{"formula": "RbBaYWO6", "sg": "F-43m", "xc": "ML-HSE06", "estimated least direct gap [eV]": 3.94}